Q: What does ML-r2SCAN+U give for ZnSbAsO6 (P-31c)?
A: The vibrational free energy (200 K) is 67.7 meV/atom.

Q: What does ML-DFT-r2SCAN give for SrCa2Si6 (C2/m)?
A: The vibrational free energy (200 K) is 25.7 meV/atom.

Q: What does ML-DFT-r2SCAN give for Sr4Zn3Ga3GeRh (P-6m2)?
A: The vibrational free energy (200 K) is -9.6 meV/atom.

Task: estimate the ML-r2SCAN+rVV10 result for Al2GeF8 (P222_1).
Answer: vibrational free energy (200 K) 51.1 meV/atom

Q: What does ML-DFT-r2SCAN give for Ti3Au2ZnAl6 (P4/mmm)?
A: The vibrational free energy (200 K) is 23.4 meV/atom.

Q: What does ML-DFT-r2SCAN give for Ni2ScF7 (P2_1/c)?
A: The vibrational free energy (200 K) is 41.9 meV/atom.

Task: estimate the ML-r2SCAN+rVV10 result for SnIrBr5 (C2/m).
Answer: vibrational free energy (200 K) -14.9 meV/atom

Task: estimate the ML-r2SCAN+rVV10 result for Sr3La11Te13S (Immm).
Answer: vibrational free energy (200 K) -19.3 meV/atom

Q: What does ML-DFT-r2SCAN give for ZrRu4W2Se12 (P2_1)?
A: The vibrational free energy (200 K) is 14.0 meV/atom.

Q: What does ML-DFT-r2SCAN give for Ba3TmSe2O9 (R3)?
A: The vibrational free energy (200 K) is 33.9 meV/atom.

Q: What does ML-DFT-r2SCAN give for SrSeO4 (strontium selenate) (Pmn2_1)?
A: The vibrational free energy (200 K) is 53.1 meV/atom.

Task: estimate the ML-DFT-r2SCAN result for YIr2Ge2Mg (I4/mmm).
Answer: vibrational free energy (200 K) 6.1 meV/atom

Q: What does ML-DFT-r2SCAN give for Be3WN4 (Pmn2_1)?
A: The vibrational free energy (200 K) is 98.1 meV/atom.

Task: estimate the ML-DFT-r2SCAN result for FeB (iron monoboride) (Pnma).
Answer: vibrational free energy (200 K) 70.2 meV/atom

Task: estimate the ML-DFT-r2SCAN result for CsCl-type potassium fluoride.
Answer: vibrational free energy (200 K) 7.9 meV/atom

Q: What does ML-DFT-r2SCAN give for LiYO2 (I4_1/amd)?
A: The vibrational free energy (200 K) is 48.6 meV/atom.

Task: estimate the ML-r2SCAN+rVV10 result for YAlPoSe6 (R-3).
Answer: vibrational free energy (200 K) -5.7 meV/atom

Task: estimate the ML-DFT-r2SCAN result for Nd3AuO6 (P-1).
Answer: vibrational free energy (200 K) 41.2 meV/atom

Task: estimate the ML-DFT-r2SCAN result for Sr7Ti5Al2Si3O26 (P-1).
Answer: vibrational free energy (200 K) 63.0 meV/atom

Task: estimate the ML-r2SCAN+U result for 6H-A phase of Ba3NiSb2O9.
Answer: vibrational free energy (200 K) 40.4 meV/atom

Task: estimate the ML-DFT-r2SCAN result for Ca4CrSi7N4 (Pmma).
Answer: vibrational free energy (200 K) 52.9 meV/atom

Task: estimate the ML-DFT-r2SCAN result for Mg2GeSnO6 (R3).
Answer: vibrational free energy (200 K) 69.0 meV/atom

Task: estimate the ML-DFT-r2SCAN result for RbOsF6 (R-3).
Answer: vibrational free energy (200 K) 27.1 meV/atom

Task: estimate the ML-DFT-r2SCAN result for BaCu2V2O8 (I-42d).
Answer: vibrational free energy (200 K) 55.5 meV/atom

Q: What does ML-DFT-r2SCAN give for K2B2Se7 (C2/c)?
A: The vibrational free energy (200 K) is 12.7 meV/atom.

Q: What does ML-r2SCAN+rVV10 give for NaHgCl3 (Pna21)?
A: The vibrational free energy (200 K) is -12.3 meV/atom.

Q: What does ML-DFT-r2SCAN give for Ac2Y7Be2Au7O19 (P2/m)?
A: The vibrational free energy (200 K) is 39.3 meV/atom.

Task: estimate the ML-DFT-r2SCAN result for CdZrO3 (cadmium zirconate) (R-3c).
Answer: vibrational free energy (200 K) 40.9 meV/atom

Q: What does ML-DFT-r2SCAN give for Ag2CdGeS4 (Pna2_1)?
A: The vibrational free energy (200 K) is 2.5 meV/atom.

Task: estimate the ML-r2SCAN+rVV10 result for Ba6Te3O2S (Pmn2_1).
Answer: vibrational free energy (200 K) -14.4 meV/atom

Task: estimate the ML-DFT-r2SCAN result for Ca2Cu3O5 (Cmmm).
Answer: vibrational free energy (200 K) 43.6 meV/atom

Q: What does ML-r2SCAN+U give for Ba2LaSbO6 (P2_1/c)?
A: The vibrational free energy (200 K) is 33.0 meV/atom.